compound  method  remark  result
In<sub>2</sub>O<sub>3</sub> (100)/CuGaSe<sub>2</sub> (101) stack  ML-r2SCAN+rVV10 with HSE06 band edges  -  VBO (In<sub>2</sub>O<sub>3</sub> relative to CuGaSe<sub>2</sub>) -2.28 eV
K<sub>2</sub>S (111)/KHgF<sub>3</sub> (100) stack, lattice match 4  ML-r2SCAN+rVV10 with HSE06 band edges  -  VBO (K<sub>2</sub>S relative to KHgF<sub>3</sub>) 0.78 eV
Fd-3m ZnGa2O4(111) on Cm AlGa3N4(010) [wurtzite (11-20)]  ML-r2SCAN+rVV10 with HSE06 band edges  -  VBO (ZnGa<sub>2</sub>O<sub>4</sub> relative to AlGa<sub>3</sub>N<sub>4</sub>) -1.08 eV
CaO (100)/PbS (100) stack, lattice match 2  ML-r2SCAN+rVV10 with HSE06 band edges  -  VBO (CaO relative to PbS) -1.77 eV
Li<sub>3</sub>N (10-10)/SrSe (100) stack  ML-r2SCAN+rVV10 with HSE06 band edges  -  VBO (Li<sub>3</sub>N relative to SrSe) 1.27 eV
Sb<sub>2</sub>S<sub>3</sub> (100)/CuGaS<sub>2</sub> (110) stack  ML-r2SCAN+rVV10 with HSE06 band edges  -  VBO (Sb<sub>2</sub>S<sub>3</sub> relative to CuGaS<sub>2</sub>) -0.71 eV
ZrSe<sub>3</sub> (001)/LaAsTe (100) stack  ML-r2SCAN+rVV10 with HSE06 band edges  -  VBO (ZrSe<sub>3</sub> relative to LaAsTe) -0.69 eV
Mg<sub>3</sub>NF<sub>3</sub> (100)/ZrS<sub>2</sub> (0001) stack  ML-r2SCAN+rVV10 with HSE06 band edges  -  VBO (Mg<sub>3</sub>NF<sub>3</sub> relative to ZrS<sub>2</sub>) 0.10 eV
TiS<sub>3</sub> (001)/cubic HfO<sub>2</sub> (111) stack  ML-r2SCAN+rVV10 with HSE06 band edges  -  VBO (TiS<sub>3</sub> relative to HfO<sub>2</sub>) 1.60 eV
I-43d Sc4C3(100) on P2/c Lu2WO6(101)  ML-r2SCAN+rVV10 with HSE06 band edges  -  VBO (Sc<sub>4</sub>C<sub>3</sub> relative to Lu<sub>2</sub>WO<sub>6</sub>) 4.44 eV
Ba<sub>2</sub>CaWO<sub>6</sub> (001)/SiGe (110) stack  ML-r2SCAN+rVV10 with HSE06 band edges  -  VBO (Ba<sub>2</sub>CaWO<sub>6</sub> relative to SiGe) -3.32 eV
cubic C (100)/CaMoO<sub>4</sub> (112) stack  ML-r2SCAN+rVV10 with HSE06 band edges  -  VBO (C relative to CaMoO<sub>4</sub>) 2.75 eV
Li<sub>2</sub>S (110)/Rb<sub>2</sub>O (110) stack  ML-r2SCAN+rVV10 with HSE06 band edges  -  VBO (Li<sub>2</sub>S relative to Rb<sub>2</sub>O) -0.79 eV
Mg<sub>3</sub>Nb<sub>6</sub>O<sub>11</sub> (0001)/NaH (100) stack  ML-r2SCAN+rVV10 with HSE06 band edges  -  VBO (Mg<sub>3</sub>Nb<sub>6</sub>O<sub>11</sub> relative to NaH) 2.38 eV
ScVO<sub>4</sub> (101)/cubic C (111) stack, lattice match 2  ML-r2SCAN+rVV10 with HSE06 band edges  -  VBO (ScVO<sub>4</sub> relative to C) -1.35 eV
BaPdS<sub>2</sub> (110)/InNbO<sub>4</sub> (010) stack  ML-r2SCAN+rVV10 with HSE06 band edges  -  VBO (BaPdS<sub>2</sub> relative to InNbO<sub>4</sub>) 2.60 eV
RbLaO<sub>2</sub> (0001)/AlP (110) stack  ML-r2SCAN+rVV10 with HSE06 band edges  -  VBO (RbLaO<sub>2</sub> relative to AlP) 1.38 eV
Pm-3m RbAu(110) on Pmn21 Cu2HgSiSe4(010)  ML-r2SCAN+rVV10 with HSE06 band edges  -  VBO (RbAu relative to Cu<sub>2</sub>HgSiSe<sub>4</sub>) 0.93 eV
RbF (100)/NaErS<sub>2</sub> (10-14) stack  ML-r2SCAN+rVV10 with HSE06 band edges  4f levels left out  VBO (RbF relative to NaErS<sub>2</sub>) -4.52 eV
SrP (10-10)/Ge (100) stack, lattice match 2  ML-r2SCAN+rVV10 with HSE06 band edges  -  VBO (SrP relative to Ge) -0.66 eV
NbRuSb (100)/AlAs (110) stack  ML-r2SCAN+rVV10 with HSE06 band edges  -  VBO (NbRuSb relative to AlAs) 0.41 eV
ZnFe<sub>2</sub>O<sub>4</sub> (100)/InGaP<sub>2</sub> (100) [zincblende (110)] stack  ML-r2SCAN+rVV10 with HSE06 band edges  -  VBO (ZnFe<sub>2</sub>O<sub>4</sub> relative to InGaP<sub>2</sub>) -1.43 eV
cubic HfO<sub>2</sub> (110)/LaOF (100) stack, lattice match 2  ML-r2SCAN+rVV10 with HSE06 band edges  -  VBO (HfO<sub>2</sub> relative to LaOF) 0.54 eV
Bi<sub>2</sub>OS<sub>2</sub> (001)/CaCl<sub>2</sub> (010) stack  ML-r2SCAN+rVV10 with HSE06 band edges  -  VBO (Bi<sub>2</sub>OS<sub>2</sub> relative to CaCl<sub>2</sub>) 2.36 eV
Pnma Sb2Se3(101) on Fd-3m SrAl2O4(100)  ML-r2SCAN+rVV10 with HSE06 band edges  -  VBO (Sb<sub>2</sub>Se<sub>3</sub> relative to SrAl<sub>2</sub>O<sub>4</sub>) 2.11 eV
SrGa<sub>4</sub>O<sub>7</sub> (110)/SiC (110) (F-43m) stack  ML-r2SCAN+rVV10 with HSE06 band edges  -  VBO (SrGa<sub>4</sub>O<sub>7</sub> relative to SiC) -2.28 eV
cubic CdS (110)/NdOBr (001) stack  ML-r2SCAN+rVV10 with HSE06 band edges  4f levels left out  VBO (CdS relative to NdOBr) 1.20 eV
LaAsTe (100)/CdZnTe<sub>2</sub> (100) [zincblende (110)] stack, lattice match 4  ML-r2SCAN+rVV10 with HSE06 band edges  -  VBO (LaAsTe relative to CdZnTe<sub>2</sub>) 0.76 eV
MnTe (0001)/BeTe (111)B stack  ML-r2SCAN+rVV10 with HSE06 band edges  -  VBO (MnTe relative to BeTe) -0.38 eV
rhombohedral Ga<sub>2</sub>O<sub>3</sub> (01-12)/Cu<sub>2</sub>ZnSnS<sub>4</sub> (100) stack  ML-r2SCAN+rVV10 with HSE06 band edges  -  VBO (Ga<sub>2</sub>O<sub>3</sub> relative to Cu<sub>2</sub>ZnSnS<sub>4</sub>) -2.93 eV
Te (10-10)/BaAgP (10-10) stack  ML-r2SCAN+rVV10 with HSE06 band edges  -  VBO (Te relative to BaAgP) -0.38 eV
YInO<sub>3</sub> (10-10)/CaMg<sub>2</sub>N<sub>2</sub> (0001) stack  ML-r2SCAN+rVV10 with HSE06 band edges  -  VBO (YInO<sub>3</sub> relative to CaMg<sub>2</sub>N<sub>2</sub>) -2.47 eV